Machine-learning estimates, not calculations

Calculations on CaWO4(001) [I4_1/a]/MgSiN2(010) [Pna2_1] with surrogate r2SCAN+rVV10 yield a work of separation of 2.36 J/m². Calculations on NbSb2(10-1) [C2/m]/MgWO4(110) [P2/c] with surrogate r2SCAN+rVV10 (remark: this method failed a lab check: work of separation) yield a work of separation of 0.55 J/m². Calculations on TiSi2(010) (C54 structure) with a Ca(001) overlayer with surrogate r2SCAN+rVV10 (remark: this method has passed no lab check, and failed one on pairs that react) yield a work of separation of 2.03 J/m². Calculations on NbAu2(10-10) [P6/mmm]/Bi2Te2Se(0001) [R-3m] with surrogate r2SCAN+rVV10 (remark: this method failed a lab check: work of separation) yield a work of separation of 1.85 J/m².